| Formula | Symmetry | Case | Theory | Remark | Result |
|---|---|---|---|---|---|
| double-layer NbSeTe | - | - | ML-r2SCAN+rVV10 | this method failed a lab check | work of separation 0.395 J/m² |
| Bi on amorphous SiO2 | - | - | ML-DFT (r2SCAN) | a learned potential made the glass; this method failed a lab check | effective work function 4.04 eV |
| triclinic PaBr<sub>11</sub> | #2 | (101) slab, from the bulk band edges | ML-hybrid DFT (HSE06) | - | ionization potential 7.38 eV |
| hexagonal Al<sub>3</sub>PdCa<sub>2</sub> | #194 | - | ML-DFT (r2SCAN) | - | formation energy -0.59 eV/atom |